Estimated by a model fitted to DFT

Compound; Symmetry; System; Method; Remark; Result
Si; Fd-3m; Ta migration by the vacancy mechanism, diamond-cubic, on Si's site, paired with a vacancy of Si, charge +1; surrogate HSE06; -; activation energy for migration 2.12 eV
α-Al2O3; -; nearest-neighbor pair of Re substituting for Al and Mg replacing an Al atom; surrogate HSE06; shallow levels aren't counted; ε(+1/0) above the valence band maximum 3.35 eV
monoclinic HfO2; P21/c; Ba substituting for Hf next to an extra, interstitial Co atom; ML-HSE06; -; binding energy for all-neutral constituents 5.07 eV
wurtzite ZnO; -; C substituting for Zn paired with the Mn interstitial at nearest-neighbour distance; estimated HSE06; -; binding energy of the pair in charge state 0 2.22 eV
baddeleyite (ZrO2); -; nearest-neighbor pair of W at a Zr site and a Nb atom occupying a Zr site; ML-estimated HSE06; shallow levels aren't counted; charge transition level (+2/+1) below the conduction band minimum 1.86 eV
rutile GeO2; -; Br occupying one O site and substitutional Sb on the Ge site on neighbouring sites; ML-estimated HSE06; shallow levels aren't counted; thermodynamic +2/0 level above the valence band 3.72 eV
wurtzite GaN; -; interstitial Ga atom directly beside Se substituting for N; surrogate HSE06; -; association energy for Se_N(+1) + Ga_i(+1) → Se_N–Ga_i(+2) -0.32 eV
hafnon, HfSiO4; -; nearest-neighbour pair of Mg substituting for Hf and a single Si vacancy; ML-HSE06; shallow levels aren't counted; +1/0 level below the conduction band minimum 6.93 eV